A fitted model's guesses for real and hypothetical materials (not first-principles results)

Calculations on VPd4Al5 (space group P4/mmm) with ML-r2SCAN meta-GGA yield an absorption of a small sphere in water (400 to 700 nm) of 22.3 μm²/μm³.